Surrogate-model predictions

formula & space group & case & method & remark & result \\
\hline
cubic diamond (C) & - & $\mathrm{Ni_{i}}$–$\mathrm{Sb_{C}}$ & surrogate DFT-HSE06 & - & pairing energy for $\mathrm{Sb_{C}}^{+1}$ + $\mathrm{Ni_{i}}^{0}$ → ($\mathrm{Sb_{C}}$-$\mathrm{Ni_{i}}$)$^{+1}$ (isolated defects minus complex) 0.23 eV \\
beta-Si3N4 & P63/m & B on Si's site next to interstitial Na & ML-estimated DFT-HSE06 & shallow levels aren't counted & (0/−2) charge transition level above the VBM 5.39 eV \\